ML estimates for possibly hypothetical materials (not simulated directly):

## CaMoB4 (Pbam)
ML-DFT (r2SCAN) results
static dielectric constant κ: 28.6

## Ba$_{2}$MgF$_{6}$ (211) surface (No. 136)
ML-DFT (r2SCAN) results
valence band maximum below the vacuum level: 7.66 eV

## Mg$_{3}$Pb$_{2}$Al$_{2}$ (No. 166)
ML-DFT (r2SCAN) results
predicted electronic band gap: 0.00 eV

## stack of two Nb$_{2}$CuSe$_{4}$ monolayers
ML-r2SCAN+rVV10 results
remark: this method failed a lab check
work of separation: 0.402 J/m^2